Estimated by a model fitted to DFT

FeB-type ZrGe (001) on orthorhombic Ag3PSe4 (010) | ML-estimated r2SCAN+rVV10 (remark: this method failed a lab check: work of separation) | work of interfacial separation 1.54 J/m^2
fcc Ni (110) on Chevrel-phase Mo3Te4 (01-12) | ML-estimated r2SCAN+rVV10 | work of interfacial separation 1.66 J/m^2
I4/m Nb5Se4(110) on P63/mmc Be(10-11) | ML-estimated r2SCAN+rVV10 | work of interfacial separation 1.37 J/m^2
β′-TaRu (101) on rhombohedral SbI3 (10-11) | ML-estimated r2SCAN+rVV10 (remark: this method failed a lab check: work of separation) | work of interfacial separation 2.03 J/m^2
cubic LaMg (110) on tetragonal ZnF2 (100) | ML-estimated r2SCAN+rVV10 (remark: this method failed a lab check: work of separation) | work of interfacial separation 2.62 J/m^2
hexagonal Ti (10-10) on orthorhombic Rb2PtS2 (001) | ML-estimated r2SCAN+rVV10 (remark: this method failed a lab check: work of separation) | work of interfacial separation 0.56 J/m^2
tetragonal MoO2 (100) on bcc Nb (110) | ML-estimated r2SCAN+rVV10 | work of interfacial separation 3.42 J/m^2
Ir(001) on BN(110) (zinc blende structure) | ML-estimated r2SCAN+rVV10 (remark: this method failed its lab check) | work of separation (WoS) 2.48 J/m^2
body-centered tetragonal In (101) on c-BN (111)B | ML-estimated r2SCAN+rVV10 (remark: this method failed a lab check: work of separation) | work of interfacial separation 1.21 J/m^2
fcc Ni (111) on orthorhombic Ag3Sn (100) | ML-estimated r2SCAN+rVV10 | work of interfacial separation 2.74 J/m^2
CrB-type TaB (111) on monoclinic TaAs2 (20-1) | ML-estimated r2SCAN+rVV10 | work of interfacial separation 2.89 J/m^2
P6/mmm NbB2(10-11) on P6/mmm YbSi2(11-20) | ML-estimated r2SCAN+rVV10 | work of interfacial separation 2.08 J/m^2